According to ML-r²SCAN, one oxygen and one bismuth atom with their lattice sites swapped in monoclinic YBiSb2O8 in P2/c, monoclinic (charge: 0) has a total energy change on exchanging the positions of two nearby atoms of 7.0 eV.
According to ML-r2SCAN+rVV10, the single-layer MoTe2/Rh(111) interface has an unrelaxed W_sep of 1.7 J/m².
At the ML-r²SCAN level, monoclinic GaAsSe3 in P21/m, monoclinic shows an effective hole mass of 0.7 mₑ.
At the ML-r2SCAN+rVV10 level, BaCaSe2 in P63/mmc (temperature: 300) shows a lattice contribution to the thermal conductivity at 300 K (directional average, single isotope per element, r2SCAN + BTE) of 4 W m⁻¹ K⁻¹.
At the ML-r2SCAN+rVV10 with HSE06 band edges level, the LaMg(100) [Pm-3m]/BaSiO3(001) [P212121] interface (remark: this method failed a lab check) shows an n-type SBH of 0.8 eV.
According to ML-HSE, monoclinic cobalt niobium telluride CoNbTe4 in P2/m, monoclinic has a predicted E_g of 0.0 eV.
According to ML-r²SCAN, monoclinic lithium magnesium uranium sulfide Li2MgUS4 in P2/m, monoclinic (at 300 K) has a k_L (no isotope scattering) of 2.5 W m⁻¹ K⁻¹.
At the ML-r2SCAN+rVV10 with HSE06 band edges level, the H interstitial in hexagonal osmium diselenide in P63/mmc, hexagonal (remark: further charges may be stable) shows an E(1+/0) - E_VBM of 1.0 eV.